# Learned estimates of DFT results for known or invented materials

With ML-DFT-r2SCAN, we obtain for ZrCoSnO4 (No. 91) a shear modulus G of 35.8 GPa.

With ML-DFT-r2SCAN, we obtain for ScNbO3 (No. 2) a r2SCAN high-frequency relative permittivity of 7.74.

With ML-DFT-r2SCAN, we obtain for bismuth orthoniobate (No. 152) an estimated Eg of 4.06 eV.

Calculations on the (010) surface of La2MnCrO6 (P21/c) with ML-r²SCAN+U yield a surface formation energy of 1.32 J/m2.

With ML-DFT-r2SCAN, we obtain for a (111)-oriented LiMg6Ge surface (No. 225) a surface formation energy of 0.58 J/m2.

Calculations on a (2-11)-oriented MoBa3Si8Sb12 surface (No. 1) with ML-r²SCAN+rVV10 yield a surface formation energy of 0.56 J/m2.

With ML-r²SCAN+rVV10, we obtain for the (011) surface of ZnGaGeAs3 (Cm) an ionization potential (IP) of 5.10 eV.

With ML-DFT-r2SCAN, we obtain for AgZn3 (No. 166) a B0 of 99 GPa.